# Surrogate-model predictions for real and hypothetical materials

With ML-RPBE, we obtain for Mn5FeGe3 (11-22) (P6_3/mcm) a C adsorption energy (RPBE) of 2.1 eV.
With ML-r²SCAN, we obtain for Au3Al (211) (Fm-3m) an E_ad of H using r²SCAN of 0.0 eV.
Calculations on OsRuP (110) (F-43m) with ML-r²SCAN yield a r2SCAN-calculated adsorption energy E_ads for H2O of -0.6 eV.
Calculations on MgIr2Ga (110) (Fm-3m) with ML-r²SCAN yield an E_ad of Cl using r²SCAN of -1.6 eV.
Calculations on LaSc5In6 (001) (Immm) with an ML model of the study of adsorption in HSE06+D4 (starting from r²SCAN's structures) yield an E_ads of CO (HSE06+D4) of -2.0 eV.
With ML-r²SCAN, we obtain for CuHgAuSiS4 (213) (I-4) an E_ad of H using r²SCAN of 0.0 eV.
With ML-RPBE, we obtain for Na7Ca2Pd (001) (P4/mmm) a S adsorption energy (RPBE) of -2.1 eV.
Calculations on Mo2GeB2 (011) (Immm) with ML-RPBE yield a H adsorption energy (RPBE) of -0.3 eV.
With ML-RPBE, we obtain for CaB12 (331) (Fm-3m) an OOH adsorption energy using the revised PBE functional of Hammer, Hansen and Nørskov of 2.2 eV.
With ML-r²SCAN, we obtain for the (131) surface of LaIrSn2 (Cmcm) an E_ad of O using r²SCAN of -1.2 eV.
Calculations on VTa4Mg4 (001) (Fmmm) with ML-r²SCAN yield a r2SCAN-calculated adsorption energy E_ads for H2O of -0.5 eV.
Calculations on the (121) surface of CoRu4 (I4/m) with ML-RPBE yield an O adsorption energy (RPBE) of -0.1 eV.
With ML-RPBE, we obtain for KNbB2O6 (010) (Pmn2_1) a CO adsorption energy using the revised PBE functional of Hammer, Hansen and Nørskov of -0.1 eV.
Calculations on Ba2MgAl (132) (Cmcm) with ML-r²SCAN yield an E_ad of O using r²SCAN of -2.7 eV.
With an ML model of the study of adsorption in HSE06 (starting from r²SCAN+rVV10's structures), we obtain for the (010) surface of Zr9C (Cmmm) a DFT-HSE06 adsorption energy of atomic sulfur of -3.8 eV.
With ML-r²SCAN, we obtain for CoSc6Se5 (001) (C2/m) a r2SCAN-calculated adsorption energy E_ads for NH3 of -1.2 eV.